# Properties predicted by machine learning for real and hypothetical materials (not calculations)

ML-r2SCAN meta-GGA run on Al2W3Ba [P6/mmm] finished: predicted band gap = 0.0 eV
ML-r2SCAN meta-GGA run on Fe8Co3Mn [I4/mmm], (112) surface finished: surface energy = 2.7 J/m2
ML-r²SCAN on a learned potential's paths run on PtGe2 [Pnnm], Ge_i migration, path: the easiest finished: migration barrier = 0.3 eV
ML-HSE06 hybrid DFT run on C26H28Nb6O4S2 [P-1] finished: predicted band gap = 1.9 eV
ML-r2SCAN meta-GGA run on bcc Cr, dilute Hf dopant finished: heat of solution from its element = 1.4 eV
ML-r2SCAN meta-GGA run on Ca3PdAl3 [C2/m], Pd and Ca on each other's sites, charge: 0 finished: energy to exchange two nearby atoms = 2.0 eV
an ML model of the study of a defect (r²SCAN, against HSE06's band edges, with one trapped carrier's self-interaction removed) run on Mo2Zn3O9 [P21/m], Rb_i (remark: further charges may be stable) finished: defect's formation energy in mid-gap, under the growth that favours it = 1.0 eV
ML-r2SCAN meta-GGA run on stack with a mixed oxide of dysprosium (75%) and lithium (25%) between amorphous SiO2 and amorphous HfO2 (remark: a learned potential made the glass; this method failed a lab check; the HfO2 is largely crystalline) finished: threshold shift = -0.57 V
ML-HSE06 hybrid DFT run on WZrZnCa3O9 [P3m1] (remark: without LO-TO splitting) finished: highest zone-center phonon frequency = 857 cm-1
ML-RPBE run on MgTiPt2 [P4/mmm], (001) surface finished: adsorption energy of C by RPBE = 3.2 eV
ML-HSE06+SOC run on InAsP (P content 6.25%)/InAsP (P content 31.25%), coherently strained to (110)-oriented GaAs (remark: this method failed a lab check) finished: hole barrier from the first layer into the second = 0.1 eV
ML-HSE06+SOC run on Ge/SiGe (Ge content 43.75%), coherently strained to (001)-oriented Si (remark: this method failed a lab check) finished: electron barrier from the first layer into the second = -0.2 eV
ML-HSE06+SOC run on In0.3125Al0.6875P0.5Sb0.5/GaAsSb (Sb content 68.75%), coherently strained to (001)-oriented GaSb (remark: this method failed a lab check) finished: electron barrier from the first layer into the second = -0.4 eV
ML-r²SCAN+rVV10 run on amorphous Ta47La28Cr25 oxide (remark: a learned potential made the glass) finished: formation energy = -3.1 eV/atom
ML-r²SCAN+rVV10 run on Na2SiS3 [Cmc21] finished: hole mass = 2.0 m_e
ML-r²SCAN+rVV10 with HSE06 band edges run on Cmcm TiSi2(010) on P4/nmm PrOBr(001) (remark: this method failed a lab check; 4f levels left out) finished: electron barrier = 1.1 eV